Rough figures, taken from calculations and perturbed at random

Formula; Symmetry; Case; Theory; Remark; Result
m-ZrO2; -; oxygen monovacancy adjacent to fluorine at the oxygen position; approximate hybrid DFT (HSE06); -; complex binding energy (F_O^0 + V_O^- -> (F_O–V_O)^-, positive means attraction) 0.47 eV
monoclinic HfO2; P21/c; Sn on Hf's site next to interstitial O; approximate hybrid DFT (HSE06); -; complex binding energy (Sn_Hf^0 + O_i^2- -> (Sn_Hf–O_i)^2-, positive means attraction) 0.14 eV
corundum Al2O3; -; interstitial manganese diffusion, q=+3, unpaired electrons: 2; approximate hybrid DFT (HSE06); "If the spin changes on the way, to 4 unpaired electrons, the barrier in r2SCAN could be as low as 2.45 eV; In HSE06 the form with 4 unpaired electrons is 0.11 eV lower, and its own barrier is 2.27 eV"; migration barrier for 3D diffusion 4.06 eV
diamond cubic Si; -; vacancy adjacent to a substitutional aluminum atom; approximate hybrid DFT (HSE06); -; complex binding energy (Al_Si^- + V_Si^0 -> (Al_Si–V_Si)^-, positive means attraction) 1.08 eV
3C-SiC; F-43m; Al on Si's site next to Al on Si's site; approximate hybrid DFT (HSE06); -; (−/2−) level relative to the valence band maximum 1.45 eV
wurtzite GaN; P63mc; Si on Ga's site next to a vacancy of N; approximate hybrid DFT (HSE06); -; complex binding energy (Si_Ga^+ + V_N^- -> (Si_Ga–V_N)^0, positive means attraction) -0.15 eV